Ra2LuSbO6 (Fm-3m, No. 225) by ML-DD-r2SCANH with spin-orbit coupling => estimated band gap Eg 6.3 eV
Sr15CdSn16S48 (I-42m) by ML-HSE => estimated band gap Eg 2.1 eV